Machine-learning estimates, not calculations

| Crystal | Symmetry | System | Theory | Remark | Result |
|---|---|---|---|---|---|
| antiferrodistortive SrTiO<sub>3</sub> | - | Li<sub>Sr</sub>-Zn<sub>Sr</sub> associate | estimated HSE06 hybrid DFT | - | binding energy (positive if they attract) (Li_Sr(-1) + Zn_Sr(0) → Li_Sr–Zn_Sr(-1)) 0.03 eV |
| monoclinic HfO<sub>2</sub> | - | La<sub>Hf</sub>-P<sub>Hf</sub> associate | surrogate HSE06 hybrid DFT | - | binding energy (positive if they attract) (Fermi level at the host's own trapped hole's level) 0.83 eV |
| ZrSiO<sub>4</sub> | No. 141 | interstitial N diffusion, zircon-type, singly positive | surrogate HSE06 hybrid DFT | - | migration barrier 2.17 eV |
| ceria (CeO<sub>2</sub>) | No. 225 | Ga<sub>Ce</sub>-N<sub>i</sub> associate | ML-HSE06 hybrid DFT | - | binding energy (positive if they attract) (Ga_Ce(-1) + N_i(-1) → Ga_Ce–N_i(-2)) 0.7 eV |
| CaF2 | Fm-3m | Be on Ca's site next to Na on Ca's site | surrogate HSE06 hybrid DFT | shallow levels aren't counted | transition level above valence band (-2/-3) 9.16 eV |
| CuAu-I ordered In<sub>0.5</sub>Ga<sub>0.5</sub>As | - | Ge<sub>In</sub>-O<sub>As</sub> associate, compositionally ordered alloy | surrogate HSE06 hybrid DFT | - | binding energy (positive if they attract) (Ge_In(+1) + O_As(+1) + 2 e⁻ → Ge_In–O_As(0)) 0.24 eV |
| SiC | P63mc | Ti migration by the interstitial mechanism, 4H, charge 0 | ML-estimated r2SCAN meta-GGA | - | migration barrier 2.64 eV |
| alpha-quartz SiO2 | P3221 | N on O's site next to a vacancy of Si | ML-estimated HSE06 hybrid DFT | - | binding energy (positive if they attract) (N_O(-1) + v_Si(0) → N_O–v_Si(-1)) 3.27 eV |
| α-Al2O3 | R-3c | C on Al's site next to interstitial K | ML-predicted HSE06 hybrid DFT | - | binding energy (positive if they attract) (Fermi level at mid-gap) 0.54 eV |
| ordered Hf<sub>0.5</sub>Zr<sub>0.5</sub>O<sub>2</sub> | No. 7 | B<sub>Zr</sub>-Cu<sub>Zr</sub> associate, compositionally ordered alloy | ML-estimated HSE06 hybrid DFT | shallow levels aren't counted | transition level above valence band (-3/-4) 3.21 eV |
| ZrO2 | P21/c | Au migration by the interstitial mechanism, monoclinic, charge +2 | ML-estimated r2SCAN meta-GGA | - | migration barrier 3.16 eV |
| InGaZnO<sub>4</sub> | No. 10 | Al<sub>Ga</sub>-Na<sub>Zn</sub> associate, compositionally ordered alloy | ML-predicted HSE06 hybrid DFT | - | binding energy (positive if they attract) (Fermi level at the conduction band's bottom) 0.02 eV |
| zinc-blende Si<sub>0.5</sub>Ge<sub>0.5</sub> | - | Au<sub>Si</sub>-W<sub>Si</sub> associate, compositionally ordered alloy | estimated HSE06 hybrid DFT | - | binding energy (positive if they attract) (between neutral defects) 1.06 eV |
| C-type Sc<sub>2</sub>O<sub>3</sub> | - | Be<sub>Sc</sub>-Y<sub>Sc</sub> associate | surrogate HSE06 hybrid DFT | shallow levels aren't counted | transition level above valence band (0/-1) 1.14 eV |
| bixbyite In<sub>2</sub>O<sub>3</sub> | No. 206 | C<sub>In</sub>-N<sub>O</sub> associate | surrogate HSE06 hybrid DFT | - | binding energy (positive if they attract) (C_In(+1) + N_O(+3) → C_In–N_O(+4)) 2.02 eV |
| h-BN | No. 194 | Mn<sub>B</sub>-S<sub>N</sub> associate | surrogate HSE06 hybrid DFT | - | binding energy (positive if they attract) (Fermi level at the conduction band's bottom) 1.75 eV |